Predictions of a model fitted to DFT for materials that may not exist (not simulated directly).

Task: estimate the ML-RPBE result for the Rh4B(001) surface (#15).
Answer: surface energy 1.73 J/m²

Q: What does ML-PBEsol with spin–orbit coupling give for ZrTiGa2NiPt (P-3m1)?
A: The phonon-limited resistivity at 300 K is 73 μΩ cm.

Q: What does ML-r²SCAN give for LaIrS3 (#62)?
A: The electron effective mass is 0.90 electron masses.

Task: estimate the ML-r2SCAN with HSE06 band edges result for the Sc5Sn3/c-BN(001) metal-semiconductor junction (remark: this method failed a lab check).
Answer: electron barrier 3.10 eV

Task: estimate the ML-r2SCAN with HSE06's shift result for a-Hf0.44Te0.3Ge0.21La0.05O1.975 (remark: a learned potential made the glass; this method failed a lab check).
Answer: estimated Tauc gap 4.20 eV

Task: estimate the ML-HSE result for Y2GeBr2 (#166).
Answer: estimated band gap 0.57 eV

Task: estimate the ML-r2SCAN+rVV10 result for a-TiSnOxNy (Ti:Sn = 52:48, O:N = 92:8) (remark: a learned potential made the glass).
Answer: Young's modulus 126 GPa

Q: What does ML-r²SCAN give for CaCoNiP2 (I-4m2)?
A: The plasma frequency is 4.04 eV.

Task: estimate the ML-r²SCAN result for the TiC/diamond(111) metal-semiconductor junction.
Answer: interface energy 2.84 J/m²

Q: What does ML-r2SCAN+rVV10 give for two-layer NiF(OH) (remark: this method failed a lab check)?
A: The work of separation is 0.713 J/m².

Q: What does ML-r²SCAN give for La3Ca4P4S2 (#139)?
A: The plasma frequency is 2.24 eV.

Task: estimate the ML-r²SCAN result for Cu and Ni on each other's sites in MnNiCu (Cmcm) (charge: 0).
Answer: energy to exchange two nearby atoms 0.02 eV

Q: What does ML-r²SCAN give for Y3Th2In3 (P63/mcm)?
A: The shear modulus is 30.7 GPa.

Task: estimate the ML-r2SCAN and HSE06 result for PbSbO2I (Cmcm).
Answer: electronic permittivity 5.87

Task: estimate the ML-GGA-PBEsol result for SnSc3Pb2 (#224).
Answer: phonon-limited resistivity at 300 K 40.5 μΩ cm

Q: What does ML-r²SCAN give for MgIrF6 (#148)?
A: The electron effective mass is 21.8 electron masses.

Task: estimate the ML-r2SCAN+rVV10 result for monolayer HfSe2 on TiC(100).
Answer: unrelaxed work of separation 0.48 J/m²

Task: estimate the ML-r2SCAN+rVV10 result for a-C–H (51 at.% C and 49 at.% H, mass density 1.944 g cm⁻³) (remark: a learned potential made the glass).
Answer: formation energy 0.14 eV/atom

Task: estimate the ML-r²SCAN result for TaSi3 on a-Al2O3, with 7 O/nm² at the interface (remark: a learned potential made the glass; this method failed a lab check).
Answer: effective work function 4.32 eV

Task: estimate the ML-r2SCAN+U result for NiV2O6 (nickel metavanadate) (#2).
Answer: electron effective mass 4.7 electron masses

Q: What does an ML model of the study of a defect (r2SCAN, against HSE06's band edges) give for Si_B in MgB2C2 (#164) (remark: further charges may be stable)?
A: The defect's formation energy in mid-gap, under the growth that favours it is 2.14 eV.

Task: estimate the ML-HSE06 with spin–orbit coupling result for AlAs0.125P0.875/In0.1875Al0.75Ga0.0625As on InP(001) (remark: this method failed a lab check).
Answer: hole barrier from the first layer into the second -0.25 eV

Task: estimate the ML-r2SCAN+rVV10 with HSE06 band edges result for V_Se in Bi2Sn6Se9 (#63) (under the most favorable growth conditions for the defect) (remark: further charges may be stable).
Answer: formation energy with Fermi level in mid gap 0.97 eV

Task: estimate the ML-r2SCAN+rVV10 with HSE06 band edges result for PtSe2(0001) (P-3m1)/CdO(100) (Fm-3m) (remark: this method failed a lab check).
Answer: electron barrier -0.11 eV

Q: What does ML-r2SCAN+rVV10 with HSE06 band edges give for CaSnO3(110) (Pm-3m) with a Mg2SiO4(101) (Pnma) overlayer, lattice match 2?
A: The valence offset (film less substrate) is -0.22 eV.

Task: estimate the ML-r²SCAN result for Re in Al at 900 K.
Answer: free energy of segregation to grain boundaries -0.29 eV

Task: estimate the ML-r²SCAN result for the BaLaMg10(100) surface (#47).
Answer: work function 3.28 eV

Task: estimate the ML-r2SCAN+rVV10 result for the ScPt3(111) (Pm-3m)/BaTiO3(11-20) (R3m) interface (remark: this method failed a lab check).
Answer: work of separation 1.64 J/m²

Q: What does an ML model of the study of adsorption in HSE06 (starting from r2SCAN's structures) give for the NiV(BO3)2(001) surface (#2)?
A: The adsorption energy of F by HSE06 is 0.68 eV.

Q: What does ML-r²SCAN give for the GeSeS3(110) surface (#7)?
A: The ionization energy is 5.87 eV.

Q: What does ML-r2SCAN with HSE06 band edges give for the MoIr/6H-SiC(000-1) metal-semiconductor junction (remark: this method failed a lab check)?
A: The electron barrier is 0.92 eV.

Task: estimate the ML-r²SCAN result for the Gd2CoGa3(0001) surface (#194).
Answer: surface energy 1.34 J/m²